TiIr on a GaSb (110) substrate; ML-r2SCAN; specific interfacial energy: 0.67 J/m^2
NbSn2 on c-BN(110); ML-r2SCAN; specific interfacial energy: 3.61 J/m^2
Ca2In on ZnS(110); ML-r2SCAN; specific interfacial energy: -2.12 J/m^2
TiN on a ZnTe (001) substrate; ML-r2SCAN; specific interfacial energy: 1.47 J/m^2
ZrIr2 on a Si (001) substrate, with P segregated at the interface; ML-r2SCAN; specific interfacial energy: -0.02 J/m^2
Cr2AlC on a CdSe (10-10) substrate; ML-r2SCAN; specific interfacial energy: 1.02 J/m^2
Ni2In on an InAlP2 (001) substrate; ML-r2SCAN; specific interfacial energy: 0.13 J/m^2
LaPd5 on a CdTe (110) substrate; ML-r2SCAN; specific interfacial energy: -0.15 J/m^2
IrO2 on an AlN (000-1) substrate; ML-r2SCAN; specific interfacial energy: -3.77 J/m^2
HfGa2 on a 4H-SiC (0001) substrate; ML-r2SCAN; specific interfacial energy: 1.82 J/m^2
TaRu on diamond(001); ML-r2SCAN; specific interfacial energy: 3.47 J/m^2
VN on an AlN (10-10) substrate; ML-r2SCAN; specific interfacial energy: 1.88 J/m^2